Machine-learning estimates for real and hypothetical materials (not calculations)

Calculations on PtCu3B3 in R-3 with ML-r2SCAN+rVV10 yield a density of 9.7 g/cm³.
With ML-r2SCAN meta-GGA, we obtain for Ba2NiCo in R-3m a density of 4.85 g/cm³.
Calculations on Sr3CoGaO6 in R-3c with ML-r2SCAN+U yield a density of 5.79 g/cm³.
With ML-r2SCAN+rVV10, we obtain for Pr3CCl5 in C2 a density of 4.38 g/cm³.
With ML-r2SCAN meta-GGA, we obtain for Eu2NiP2 in C2/m a density of 6.79 g/cm³.
Calculations on La3CSe2 in Fddd with ML-DFT (PBEsol) yield a density of 6.46 g/cm³.
With ML-r2SCAN meta-GGA, we obtain for Sr2Pd4Mn3 in C2/m a density of 7.06 g/cm³.
Calculations on SrIn5 in P6/mmm with ML-DFT (PBEsol) yield a density of 6.70 g/cm³.
Calculations on Tl2InNbTe5 in P-6m2 with ML-r2SCAN meta-GGA yield a density of 6.92 g/cm³.
With ML-r2SCAN+U, we obtain for KCdCl3 in P63/mmc a density of 3.05 g/cm³.
With ML-r2SCAN+rVV10, we obtain for Si13H18N2O4 in Cc a density of 1.50 g/cm³.
With ML-r2SCAN+rVV10, we obtain for PbCr2Sn3O8(AsO4)4 in P1 a density of 4.41 g/cm³.
Calculations on TlY2CuS4 in Cmcm with ML-HSE06 hybrid DFT yield a density of 5.14 g/cm³.
Calculations on La2ZnCl5Si2 in P4/mbm with ML-r2SCAN meta-GGA yield a density of 3.51 g/cm³.
With ML-r2SCAN meta-GGA, we obtain for Ag3Zn2Ge2 in Pnnm a density of 8.18 g/cm³.
Calculations on LiTl2RuCl6 in P-3m1 with ML-r2SCAN+rVV10 yield a density of 5.15 g/cm³.